Estimates, from a fitted model

# ML-estimated band gap E_g [eV]; ML-estimated melting point [kelvin]
Bi1.96Fe0.04O3 = 2.79, 1134
As1 Cl1 Se4 Sn3 = 1.40, 833
B1 S4 Ta1 (#72) = 1.88, 1270
Eu1 O4 Zn3 = 2.49, 1781
CeCs3GePt3Se8 = 1.13, 1156
NiBr0.06I1.94 = 2.10, 912
Eu2 S3 = 1.69, 1834
Cr1 O12 Y6 (#148) = 2.27, 2136
Ba2Zn0.98Cd0.02S3 = 3.17, 1597
Cs2 P2 Pb1 S6 = 2.64, 959
TlBiSeS0.95C0.05 = 0.35, 924
Bi1.99CoI0.01S4 = 0.85, 1077
AsO = 3.34, 645
Cs0.8K0.2FeS2 = 1.31, 1160
Cu0.95Ag0.05InSe2 = 1.01, 1181
Mg3Bi1.17Sb0.83 = 0.16, 1140